# Learned estimates of DFT results for real and hypothetical materials

## (102) tetragonal Zn3SnGe2Ga2Te2 surface (I-4m2, no. 119)
ML-r2SCAN+rVV10 results
ionization energy: 4.80 eV

## CuZn(110)/MgF2(101) interface
ML-r2SCAN+rVV10 with HSE06 band edges results
Φ_Bn: 3.25 eV